Estimated by a model fitted to DFT

monoclinic HfO2 (P21/c), O on Hf's site next to Y on Hf's site; estimated hybrid DFT (HSE06); binding energy (positive if they attract) (O_Hf(+1) + Y_Hf(-1) → O_Hf–Y_Hf(0)) 0.79 eV